formula  symmetry  system  method  remark  (0/1+) CTL above the VBM [eV]
scandium(III) telluride (Sc₂Te₃)  P1̄  Fe_Te center  ML-HSE  further charges may be stable  0.29
In₂O₅P  P1̄  Hᵢ center  ML-DD-RSH-CAM  further charges may be stable  3.93
CaN₂Sn  R3̄m  La_N center  ML-HSE  further charges may be stable  2.17
BeSe₄Zn₃  I4̄2m  V_Se center  ML-DD-RSH-CAM  further charges may be stable  1.82
magnesium silicon arsenide (MgSiAs₂)  I4̄2d  Se_As center  ML-HSE  further charges may be stable  1.48
AgCdCuSe₄Si  I4̄  P_Si center  ML-r²SCAN with HSE06 band edges  further charges may be stable  1.20
KO₁₂P₃Zn₄  Pccn  Znᵢ center  ML-DD-RSH-CAM  further charges may be stable  5.83
CsTa3O6(SeO3)2  P-3m1  Ba on Cs's site  ML-r²SCAN with HSE06 band edges  further charges may be stable  4.13
Ba4Ti3O10  Fmm2  Fe on Ti's site  ML-r²SCAN with HSE06 band edges  further charges may be stable  1.21
BeO  P63mc  Cu on Be's site  ML-HSE  further charges may be stable  1.16
BaGa₄O₇  Pmn2₁  Ca_Ba center  ML-HSE  further charges may be stable  0.65
Mg5CdO6  C2/m  Ag on Mg's site  ML-HSE  further charges may be stable  0.62
Cu2InAlS4  I-42m  Y on Cu's site  ML-HSE  further charges may be stable  1.43
IrNdO₃  Pnma  Irᵢ center  ML-HSE  further charges may be stable; 4f levels left out  0.88
TlHCO2  Pnna  Pb on Tl's site  ML-HSE  further charges may be stable  3.54
In2O3  R-3c  Cr on In's site  ML-r²SCAN with HSE06 band edges  further charges may be stable  1.73
OSe₂Y₂  Imm2  V_O center  ML-HSE  further charges may be stable  2.19
ordered Ca₃BiAs₀.₅P₀.₅  P2₁/c  O_P center  ML-r²SCAN+rVV10 with HSE06 band edges  further charges may be stable  1.33
As₄K₆NbTl  Pnma  Te_As center  ML-r²SCAN+rVV10 with HSE06 band edges  further charges may be stable  1.28
barium triselenide (BaSe₃)  P4̄2₁m  P_Se center  ML-r²SCAN+rVV10 with HSE06 band edges  further charges may be stable  0.29
As₂BeCa₂  Cmc2₁  V_As center  ML-DD-RSH-CAM  further charges may be stable  1.43
strontium tellurate (SrTeO₄)  P2₁/c  Teᵢ center  ML-r²SCAN with HSE06 band edges  further charges may be stable  2.91
BaLiS₃Y  Cmcm  Baᵢ center  ML-DD-RSH-CAM  further charges may be stable  3.33
C₃₀H₄₈O  P1  V_O center  ML-HSE  further charges may be stable  1.33
CuNb₃O₈  P2₁/c  F_O center  ML-HSE  further charges may be stable  1.27
lanthanum tantalate (LaTaO₄)  I4₁/a  Ta_La center  ML-r²SCAN with HSE06 band edges  further charges may be stable  4.92
barium hexathiohypodiphosphate (Ba₂P₂S₆)  P2₁/c  F_S center  ML-r²SCAN+rVV10 with HSE06 band edges  further charges may be stable  1.88
Si2Se3S  Cm  F on Se's site  ML-r²SCAN+rVV10 with HSE06 band edges  further charges may be stable  1.14
calcium metaplumbate (CaPbO₃)  R3̄  V_O center  ML-HSE  further charges may be stable  2.00
C₂₃H₃₄O₃  P1  Oᵢ center  ML-r²SCAN with HSE06 band edges  further charges may be stable  0.47
zinc germanium phosphide (ZnGeP₂)  I4̄2d  Al_Zn center  ML-r²SCAN with HSE06 band edges  further charges may be stable  1.85
Ba₂FLaO₃  P4/nmm  V_F center  ML-DD-RSH-CAM  further charges may be stable  4.19